These calculated values have been blurred a little, so none is exact

crystal; symmetry; system; method; result
monoclinic hafnium(IV) oxide; #14; scandium substitutional on hafnium neighboring an aluminum substitutional on hafnium; approximate HSE06; binding energy (positive if they attract) (Fermi level at the conduction band's bottom) 0.07 eV
4H-SiC; P63mc; As on Si's site next to interstitial H; approximate HSE06; binding energy (positive if they attract) (Fermi level at the valence band's top) -0.31 eV
β-Ga2O3; C2/m; Al on Ga's site next to Mg on Ga's site; approximate HSE06; binding energy (positive if they attract) (between neutral defects) 0.53 eV
AlN (aluminium nitride); -; yttrium substitutional on aluminum neighboring a titanium substitutional on aluminum; approximate HSE06; binding energy (positive if they attract) (Fermi level at the valence band's top) -0.05 eV